ML-DFT-r2SCAN gives the (11-20) surface of Ca3Cu8Sn4 (space group P63mc) a WF of 3.43 eV.
ML-DFT-HSE06 predicts that K2Te5 (space group Cmcm) has a predicted Eg of 0.31 eV.
ML-r2SCAN+rVV10 predicts that RuSi(110) on a monoclinic Ga2O3(100) substrate (remark: this method failed a lab check) has a work per unit area to separate the interface into two free surfaces of 0.98 J/m2.
ML-DFT-r2SCAN gives In1 Pb1 Se8 Y3 (space group C2/m, no. 12) (temperature: 300 K) an isotopically pure lattice thermal conductivity of 1.41 W m-1 K-1.